A fitted model's guesses for possibly hypothetical materials.

[ML-r²SCAN+rVV10 with HSE06 band edges] CaO(110)–Os(0001) interface: barrier height ΦBn = 2.27 eV
[ML-DFT-r2SCAN] rhombohedral MnC2Ga4 in No. 166: modulus of elasticity in shear = 70 GPa
[ML-DFT-r2SCAN] amorphous Sr42Ca31Si27 oxide (remark: a learned potential made the glass): zero-frequency dielectric constant = 11.5
[ML-r²SCAN with HSE06's shift] Te41Se37Ge14Sb8 glass (remark: a learned potential made the glass; this method failed a lab check): estimated Tauc bandgap Eg = 0.92 eV
[ML-DFT-r2SCAN] a-SiO2/(Ta,Th)Ox/a-HfO2 (Ta:Th = 50:50 in the interlayer) (remark: a learned potential made the glass; this method failed a lab check; the HfO2 is largely crystalline): Vth change = -0.252 V
[ML-r²SCAN+rVV10] TaSi2(0001)–TiN(001) interface (remark: this method failed a lab check): reversible work per unit area to separate the interface into two free surfaces = 2.44 J m-2
[ML-DFT-r2SCAN] rhombohedral TiO2 in No. 167, (10-14) face: ionization potential (IP) = 7.54 eV
[ML-DFT-r2SCAN] orthorhombic Bi2InNbO7 in No. 74, neutral vacant oxygen site (VO), O-rich conditions: energy of formation = 3.27 eV
[ML-DFT-r2SCAN] tetragonal CuBeO2 in No. 115: electronic dielectric constant = 5.07
[ML-DFT-HSE06] Sr5CaRu3H18 in P3m1: estimated bandgap energy = 3.60 eV
[ML-r²SCAN+rVV10] Nb2O5-GeO2 glass (41.3 mol% GeO2, balance Nb2O5) (remark: a learned potential made the glass): Young's modulus E = 60 GPa
[ML-DFT-r2SCAN] tetragonal Ni2Pt3 in No. 139, (001) face: workfunction = 5.33 eV
[ML-DFT-r2SCAN] V6AlSb in Amm2: estimated bandgap energy = 0.00 eV
[ML-PBEsol+U] monoclinic SiMoN4 in No. 15: ε(0) = 16.1
[ML-HSE06 + SOC] In0.4375Ga0.5625As0.9375Sb0.0625/In0.25Al0.75As0.1875Sb0.8125 heterojunction on a (001) InP substrate (remark: this method failed a lab check): valence band step from the second layer to the first layer = -0.40 eV
[ML-DFT-r2SCAN] Sc2O3/Ta2O5-doped SiO2 glass (7.1 mol% Sc2O3 and 2.7 mol% Ta2O5) (remark: a learned potential made the glass): energy of formation = -3.00 eV per atom
[ML-r²SCAN+U and HSE06] Ti3Mn5Pd10W6O48 in Ccc2: ε(0) = 20.9
[ML-r²SCAN with hybrid band edges] amorphous Sc0.8Mg0.2O1.4 on Si3Ge (remark: a learned potential made the glass; this method failed a lab check): conduction-band offset ΔEc (insulator relative to the semiconductor) = 1.97 eV
[an ML model of the study of adsorption in HSE06 (starting from r²SCAN+rVV10's structures)] rhombohedral ZrSnSe3 in No. 148, (10-10) face: CO adsorption energy (HSE06) = -0.39 eV
[an ML model of a learned potential] Ge47Sb24S19Se10 glass: mass density (ρ) = 4.75 g cm⁻³
[ML-r²SCAN with HSE06 band edges] monoclinic AuGaS2 in No. 9, fluorine-for-sulfur substitution (FS), in the growth environment that most promotes this defect (remark: further charges may be stable): ΔHf (EF = E_VBM + Eg/2) = 1.78 eV
[ML-HSE06+D3] Bi4SiSe7 in P-3m1: heat of formation = -0.32 eV per atom
[ML-r²SCAN with HSE06 band edges] orthorhombic BaSr2O3 in No. 71, carbon-for-oxygen substitution (CO), in the growth environment that most promotes this defect (remark: further charges may be stable): ΔHf (EF = E_VBM + Eg/2) = 3.11 eV
[ML-r²SCAN+rVV10 with HSE06 band edges] baddeleyite-structured HfO2(111)–CuAu(101) interface: barrier height ΦBn = 2.04 eV
[ML-r²SCANh] SrYAlTiO6 in P21: electronic dielectric constant = 4.35
[ML-r²SCAN with hybrid band edges] amorphous Ga0.9Ca0.1O1.45/monolayer MoSe2 stack (remark: a learned potential made the glass; this method failed a lab check): conduction-band offset ΔEc (insulator relative to the semiconductor) = 0.14 eV
[ML-r²SCAN+rVV10] cubic SnH2F2 in No. 229 (remark: without LO-TO splitting): ω_max(Γ) = 2481 cm-1
[ML-DFT-PBEsol] rhombohedral CuV16Si7O56 in No. 148: modulus of elasticity in shear = 41.9 GPa
[ML-r²SCAN with HSE06 band edges] CoAs on Si(111) (remark: this method failed a lab check): barrier height ΦBn = 0.51 eV
[ML-DFT-r2SCAN] SiO2-MgO-Lu2O3 glass (37.9 mol% MgO and 2.6 mol% Lu2O3, balance SiO2) (remark: a learned potential made the glass): zero-frequency dielectric constant = 6.58
[ML-DFT-r2SCAN] monoclinic Li3ScY2Se6 in No. 12: mh* = 0.70 mₑ
[ML-HSE06 + SOC] InAsP (P content 6.25%)/InP heterojunction on a (001) InAs0.5P0.5 substrate (remark: this method failed a lab check): valence band step from the second layer to the first layer = 0.40 eV